ML-r²SCAN+rVV10 with HSE06 band edges gives strontium(111) bonded to Ca-terminated calcium stannate (010) an electron barrier of -0.05 eV.